Machine-learning estimates, not calculations

When Fm-3m Ba2MgWO6(111) on P2/c YTaO4(001) is calculated with surrogate r²SCAN+rVV10, the ideal work of separation (W_sep) is 1.28 J/m2.

We ran surrogate r²SCAN+rVV10 on Nb3Si2(111) (P4/mbm)/KF(100) (Fm-3m) (remark: this method failed a lab check: work of separation) and found that its ideal work of separation (W_sep) is 0.56 J/m2.

We ran surrogate r²SCAN+rVV10 on VN(100) (Fm-3m)/PtGe2(101) (Pnnm) and found that its ideal work of separation (W_sep) is 1.38 J/m2.

We ran surrogate r²SCAN+rVV10 on LuNbO4(010) (C2/c)/BaWO4(101) (I4_1/a) and found that its ideal work of separation (W_sep) is 0.58 J/m2.

We ran surrogate r²SCAN+rVV10 on CoPt(001) (P4/mmm)/BiCuS2(001) (Pnma) (remark: this method failed a lab check: work of separation) and found that its ideal work of separation (W_sep) is 2.56 J/m2.

When SiGe(110) (F-43m)/CaHI(001) (P4/nmm) is calculated with surrogate r²SCAN+rVV10, the ideal work of separation (W_sep) is 0.19 J/m2.

When Ca4P2O(001) (I4/mmm)/Rb2PtCl6(100) (Fm-3m) is calculated with surrogate r²SCAN+rVV10, the ideal work of separation (W_sep) is 0.3 J/m2.

When Immm V3B4(001) on Fm-3m BaS(100) is calculated with surrogate r²SCAN+rVV10 (remark: this method failed a lab check: work of separation), the ideal work of separation (W_sep) is 1.25 J/m2.

When LaGaO3(100) with a Tl(0001) overlayer is calculated with surrogate r²SCAN+rVV10 (remark: this method failed a lab check: a work of adhesion's change between two substrates), the separation work is 0.62 J/m2.

When SrHfO3(010) (Pnma)/K2MgH4(001) (I4/mmm) is calculated with surrogate r²SCAN+rVV10, the ideal work of separation (W_sep) is 1.55 J/m2.

When CuInS2(101) (I-42d)/KCuO2(010) (Cmcm) is calculated with surrogate r²SCAN+rVV10, the ideal work of separation (W_sep) is 0.24 J/m2.

We ran surrogate r²SCAN+rVV10 on Th(111) (Fm-3m)/Lu(10-11) (P6_3/mmc) and found that its ideal work of separation (W_sep) is 2.57 J/m2.

We ran surrogate r²SCAN+rVV10 on HfRu(110) (Pm-3m)/Pd7Se2(001) (P2_1/c) and found that its ideal work of separation (W_sep) is 3.77 J/m2.

When Pnma IrSi(101) on P63/mmc MnTe(10-10) is calculated with surrogate r²SCAN+rVV10 (remark: this method failed a lab check: work of separation), the ideal work of separation (W_sep) is 1.17 J/m2.

When NiAl(110) on NiGe(111) (MnP structure) is calculated with surrogate r²SCAN+rVV10 (remark: this method has passed no lab check, and failed one on pairs that react), the separation work is 2.62 J/m2.

We ran surrogate r²SCAN+rVV10 on NaTaO3(120) with a Mg(0001) overlayer (remark: this method failed a lab check: a work of adhesion's change between two substrates) and found that its separation work is 0.9 J/m2.

We ran surrogate r²SCAN+rVV10 on MgCO3(10−14) with a Nb(110) overlayer (remark: this method failed a lab check: a work of adhesion's change between two substrates) and found that its separation work is 0.75 J/m2.

When Rh2O3(001) (Pbcn)/AlInAs2(100) (P-4m2) [zincblende (110)] is calculated with surrogate r²SCAN+rVV10, the ideal work of separation (W_sep) is 2.23 J/m2.

When SrGa4(101) (I4/mmm)/WS2(0001) (P6_3/mmc) is calculated with surrogate r²SCAN+rVV10 (remark: this method failed a lab check: work of separation), the ideal work of separation (W_sep) is 0.76 J/m2.

When MgCu2(111) (Fd-3m)/Ti2O(0001) (P-3m1) is calculated with surrogate r²SCAN+rVV10, the ideal work of separation (W_sep) is 4.12 J/m2.

When P-3m1 MgCl2(0001) on F-43m SiC(100) is calculated with surrogate r²SCAN+rVV10, the ideal work of separation (W_sep) is 0.25 J/m2.

We ran surrogate r²SCAN+rVV10 on Pd(111) (Fm-3m)/BeS(100) (F-43m) (remark: this method failed a lab check: work of separation) and found that its ideal work of separation (W_sep) is 1.92 J/m2.

When SrAs(10-10) (P-62m)/In4Se3(010) (Pnnm) is calculated with surrogate r²SCAN+rVV10, the ideal work of separation (W_sep) is 0.61 J/m2.

We ran surrogate r²SCAN+rVV10 on Ta2C(0001) (P-3m1)/IrSi(010) (Pnma) and found that its ideal work of separation (W_sep) is 5.29 J/m2.